Calculated results with some random noise added

diamond cubic Si (Fd-3m), B on Si's site next to Pt on Si's site
functional: approximate HSE06
E_B (neutral): 0.96 eV

Hf0.5Zr0.5O2 in hafnia's polar orthorhombic form, with Hf and Zr in alternate (001) planes, F_O-La_Hf pair
functional: approximate HSE06
binding energy for F_O(+1) + La_Hf(-1) → F_O–La_Hf(0): -0.03 eV

GaN (P63mc), Sc_Ga bound to a nearest-neighbour Ga vacancy, q = -3, wurtzite
functional: approximate r2SCAN
migration barrier (within the (0 0 1) plane): 2.07 eV

germanium, Zr in interstitial configuration carrying total charge +2, unpaired electrons: 2
functional: approximate HSE06
diffusion barrier (in all three dimensions): 1.32 eV

wurtzite AlN, complex of a single Al vacancy and a vacancy on the N sublattice at nearest-neighbour separation
functional: approximate HSE06
energy of the 0/-1 transition below the conduction band bottom: 3.28 eV

GeO2, mobile interstitial Mo, q = +5, rutile, unpaired electrons: 1
functional: approximate r2SCAN
remark: r2SCAN's barrier changed by +0.49 eV from the smaller supercell to the larger, so it may not be converged in the cell's size
energy barrier for diffusion (excluding formation) (along [0 1 0]): 2.55 eV

ferroelectric orthorhombic HfO2, complex of Ta substituting for Hf and a H interstitial
functional: approximate HSE06
complex binding energy with E_F at the host's own trapped hole's level: -0.15 eV

4H-SiC, nearest-neighbour pair of O occupying one C site and a single P atom replacing Si
functional: approximate HSE06
+3/+2 level relative to the VBM: 0.05 eV

rhombohedral LaAlO3 (R-3c), nearest-neighbour configuration of Si at a site normally held by Al and a vacant La site
functional: approximate HSE06
remark: the host may rearrange around Si_Al–v_La(+1); the host may rearrange around Si_Al–v_La(0)
transition level above valence band (+1/0): 0.59 eV

bixbyite In2O3, Hf on In's site next to Hf on In's site
functional: approximate HSE06
binding energy with the Fermi level at mid-gap: -0.48 eV

C, Si atom at an interstitial site in charge state 0, diamond-cubic, unpaired electrons: 2
functional: approximate HSE06
remark: If the spin changes on the way, to 0 unpaired electrons, the barrier in r2SCAN could be as low as 4.75 eV; If the spin changes on the way, to 0 unpaired electrons, the barrier in HSE06 could be as low as 4.83 eV, or lower if opposite spins part
diffusion barrier (in all three dimensions): 7.29 eV

ordered crystalline InGaZnO4 (#10), diffusion of interstitial vanadium, q=+4, unpaired electrons: 1
functional: approximate HSE
remark: In r2SCAN a form with the displaced host atom further from the guest, or the host further rearranged, lies up to 0.4 eV below the lowest compact form
ΔEm ([0 1 0] direction): 0.95 eV

β-Ga2O3, nearest-neighbour configuration of the S-on-O substitution and the V_Ga defect
functional: approximate HSE06
remark: S_O–v_Ga(+3) can rearrange into a lower defect; S_O–v_Ga can rearrange into a lower defect
+3/0 level, VBM-referenced: 3.06 eV

Ni (Fm-3m), vacancy-mediated Mg diffusion, fcc, on Ni's site, paired with a vacancy of Ni
functional: approximate r2SCAN
migration barrier (in all three dimensions): 1.41 eV

α-Al2O3, beryllium in place of one aluminum atom
functional: approximate HSE06
transition level above valence band (0/-1): 1.54 eV

BeO (P63mc), Ti migration by the vacancy mechanism, wurtzite, on Be's site, paired with a vacancy of Be, charge 0
functional: approximate HSE06
energy barrier for diffusion (excluding formation) (within the (0 0 1) plane): 2.44 eV